Estimated by a model fitted to DFT

Crystal  Case  Method  Association energy (F(As)⁰ + Ge(In)¹⁺ -> (F(As)–Ge(In))¹⁺, positive means attraction) [eV]
CuAu-I ordered In0.5Ga0.5As  defect pair of Ge at the In position and F at the As position, an ordered alloy  surrogate HSE06  0.53